Machine-learning estimates, not calculations

Q: What does ML-estimated r2SCAN+rVV10 give for Fdd2 Ba3P4(010) on P-3m1 CaI2(0001)?
A: The work of separation W_sep is 0.25 J/m².